ML estimates for possibly hypothetical materials (not first-principles results):

Task: estimate the ML-PBEsol result for Ag6ScLu3Sr2 in P-3m1.
Answer: shear modulus 22.5 GPa

Q: What does ML-r²SCAN give for As in Cu at 650 K?
A: The free energy of segregation to grain boundaries is -0.60 eV.

Q: What does ML-r²SCAN+rVV10 give for RbGdNiS3 in P3m1?
A: The hole mass is 2.08 m_e.

Task: estimate the ML-r²SCAN+rVV10 result for a (102)-oriented ZrHSiAs surface in P4/nmm.
Answer: surface energy 1.34 J/m2

Q: What does ML-r²SCAN+rVV10 give for a film of orthorhombic calcium bromide (100) on orthorhombic strontium zinc oxide (001) (remark: this method failed a lab check)?
A: The work of separation is 1.05 J/m².

Task: estimate the ML-r²SCAN result for Nb3Au2 on GaN(0001).
Answer: interface energy 1.06 J/m²

Task: estimate the ML-HSE06 on a learned potential's paths result for interstitial S (S_{i}) diffusion in W3Se2S14 in P1 (path: the easiest).
Answer: migration barrier 0.61 eV

Task: estimate the ML-r²SCAN with HSE06 band edges result for O on As's site in Be2Si2As3P in C2 (remark: further charges may be stable).
Answer: transition level above valence band (0/-1) 1.15 eV

Task: estimate the ML-r²SCAN result for Na3Zr2Al in P-3m1.
Answer: bulk modulus 23.9 GPa

Task: estimate the ML-r²SCAN+rVV10 result for melt-quenched amorphous As37P15Te35S13 (remark: a learned potential made the glass).
Answer: formation energy 0.09 eV/atom

Task: estimate the ML-r²SCAN result for a (101)-oriented Mo4N4O surface in P-42m.
Answer: surface energy 2.06 J/m2

Task: estimate the ML-r²SCAN result for a (21-30)-oriented Os4TiY surface in P6_3mc.
Answer: work function 3.96 eV